Learned estimates of DFT results for materials that may not exist.

Calculations on Be2Hf3Ac in P6/mmm with ML-r2SCAN yield a bulk modulus K of 79 GPa.

Calculations on ordered Ba0.5SrCa0.5SiO4 in P-3m1 with ML-r2SCAN+rVV10 yield a bulk modulus K of 107 GPa.

Calculations on B2RhAu3F18 in I-4 with ML-r2SCAN+rVV10 yield a bulk modulus K of 26 GPa.

Calculations on TlCd(NO2)3 in R3 with ML-r2SCAN yield a bulk modulus K of 35 GPa.

Calculations on C24H24MnN6O8S2 in P-1 with ML-r2SCAN+rVV10 yield a bulk modulus K of 19 GPa.

Calculations on Ni2Sc12N5 in Fd-3m with ML-PBEsol yield a bulk modulus K of 119 GPa.

Calculations on GaInMgSc in Pmmm with ML-r2SCAN yield a bulk modulus K of 70 GPa.

Calculations on IrThSb in P63mc with ML-r2SCAN yield a bulk modulus K of 126 GPa.